All values below are estimates from a machine-learned model of what the named method would give, not calculations or measurements. Some random noise has been added.

The interfacial work of separation (both surfaces relaxed, impurity retained by the one that binds it more strongly) obtained with estimated r2SCAN+rVV10 for a film of Cu(001) on Ti-ended aluminium diboride-type TiB2(0001) with C at 10.1 atoms per nm² at the interface (remark: this method has passed no lab check, and failed one on pairs that react) is about 3.3 J/m2.
Our estimated HSE06 estimate of the neutral-pair binding energy (positive when the pair is more stable than its separate neutral parts) for Ge with substitutional Bi sitting right next to substitutional Bi on the Ge site is about 0.1 eV.
In the case of anti-rutile-type Ti2N(110) coated with NiAl(110), with 11.1 F atoms per square nanometre at the boundary (remark: this method has passed no lab check, and failed one on pairs that react), the relaxed interfacial work of separation from estimated r2SCAN+rVV10 is 0.37 J/m2.
For one Be atom in place of a host Si atom at the junction of LaC2 (relaxed from COD 4124622) and Si(001) (remark: an idealized interface), we find the estimated r2SCAN interfacial segregation energy to be -1.8 eV.
In estimated r2SCAN+rVV10, the work of adhesion (energy per area to part the interface into relaxed surfaces, leaving the impurity where the energy is lower) associated with Au(111) on RuO2(100) (rutile structure) with 8.2e14 atoms/cm² of Si where the two meet (remark: this method has passed no lab check, and failed one on pairs that react) is about 1.1 J/m2.
Question: For a single W interstitial immediately neighbouring Hf at an interstitial site in monoclinic HfO2, what is the binding energy (energy released when two neutral defects form a neutral pair) in estimated HSE06? Answer: about -0.5 eV.
Q: What is the estimated HSE06 defect-defect binding energy for a single Zr atom replacing Mo next to W on the Mo sublattice in monolayer MoS2 (remark: all defects neutral)? A: about 0.7 eV.
At the estimated HSE06 level, the binding energy (energy released when two neutral defects form a neutral pair) for the Si-on-Se substitution adjacent to the F-on-Se substitution in monolayer MoSe2 is 1.1 eV.
Density functional theory with estimated r2SCAN+rVV10 puts the work of separation (relaxed separated slabs minus the joined interface, per unit area, with the impurity on its preferred side) for the Rh(111)/LiTaO3(10-10) (lithium niobate structure) boundary decorated with an amount of N equivalent to 0.67 ML (remark: this method failed a lab check: a work of adhesion's change between two substrates) at 0.33 J/m².
Question: For the product of an interstitial Nb atom falling into the V_Se defect in bulk 2H-WSe2, what is the defect binding energy (pair and separate parts all uncharged, positive means bound) in estimated HSE06? Answer: about 3.51 eV.
Estimated HSE06 pair stabilization energy (energy saved by combining two neutral defects into a neutral complex) for a single Cu atom replacing Ge in the first coordination shell of an extra C atom between lattice sites in SiGe (F-43m): 1.9 eV.
Within the estimated r2SCAN approximation, the dopant segregation energy (positive if the dopant prefers the semiconductor interior to every interface site) for Bi substituting for Si at the Si(001) face beneath a layer of Hf5Ga3 (relaxed from COD 1523286) (remark: an idealized interface) takes the value -1.5 eV.
Modelling anti-CdI2-type Ta2C(0001) covered first with O at 0.62 monolayer coverage and then with Cr(110) (remark: not checked against measurements) with estimated r2SCAN, one finds that the work of separation is 1.8 J/m².
The pair binding energy (neutral charge states, negative if unbound) for an adsorbed Hf atom adjacent to Hf on the W sublattice in monolayer WS2, according to estimated HSE06, is 1.4 eV.
Density functional theory with estimated HSE06 puts the interstitial detachment energy (cost of moving the added interstitial far from the cluster, all species neutral) for the Pd interstitial added to a cluster of one Zn substituted next to a vacancy in Si (Fd-3m) at about 3.91 eV.
For the nearest-neighbour pair of P on the Sc sublattice and the Al-on-Sc substitution in Sc2O3, estimated HSE06 gives the defect-pair binding energy (all species neutral, positive for attraction) as about 0.43 eV.
Note on the Ta interstitial and substitutional Se on the O site on neighbouring sites in rhombohedral LaAlO3: pair dissociation energy (energy needed to split the neutral pair into isolated neutral defects) with estimated HSE06 is 0.9 eV.
Method: estimated r2SCAN; property: segregation energy per dopant atom; structure: Ta at an interstitial site at the Si(111) face beneath a layer of Hf5Si3 (remark: an idealized interface); value: -2.5 eV.
